{"compound": "CaV4O8", "space_group": "Cm, no. 8", "method": "ML-r²SCAN", "formation energy [eV per atom]": -2.74}
{"compound": "CePuF2I4", "space_group": "P-6m2", "method": "ML-r²SCAN+rVV10", "formation energy [eV per atom]": -2.49}
{"compound": "SiC2", "space_group": "P43212", "method": "ML-r²SCAN", "formation energy [eV per atom]": 0.21}
{"compound": "K2SrCd2S4", "space_group": "C2/m, no. 12", "method": "ML-r²SCAN+rVV10", "formation energy [eV per atom]": -1.39}
{"compound": "CeMg13Pd2Se5", "space_group": "Imm2, no. 44", "method": "ML-r²SCAN", "formation energy [eV per atom]": -0.81}
{"compound": "Ba3Te4Y2", "space_group": "C2/m, no. 12", "method": "ML-r²SCAN", "formation energy [eV per atom]": -1.66}
{"compound": "H5C7N4ClO3", "space_group": "C2/c, no. 15", "method": "ML-r²SCAN+rVV10", "formation energy [eV per atom]": -0.12}
{"compound": "Y2CuGe4O12", "space_group": "P-1, no. 2", "method": "ML-r²SCAN+U", "formation energy [eV per atom]": -2.35}
{"compound": "Li6In(BO3)3", "space_group": "P21/c", "method": "ML-r²SCAN", "formation energy [eV per atom]": -2.40}
{"compound": "LaMg3Sb3", "space_group": "R-3, no. 148", "method": "ML-HSEsol", "formation energy [eV per atom]": -0.80}
{"compound": "BaAgCuSiTe4", "space_group": "P3_1, no. 144", "method": "ML-r²SCAN", "formation energy [eV per atom]": -0.62}
{"compound": "C4H17B11", "space_group": "P2_1/m, no. 11", "method": "ML-r²SCAN+rVV10", "formation energy [eV per atom]": -0.03}